Machine-learning estimates, not calculations

formula  space group  system  theory  remark  location of ε(+1/0) above the valence band edge [eV]
C  Fd-3m  interstitial manganese beside a vacancy on the carbon site  ML-estimated HSE06  shallow levels aren't counted  1.97